Estimated by a model fitted to DFT

Task: estimate the estimated r²SCAN+rVV10 result for the Ag(100)/Sr2Sn(100) interface (remark: this method failed a lab check: work of separation).
Answer: work per unit area to separate the interface into two free surfaces 1.27 J m-2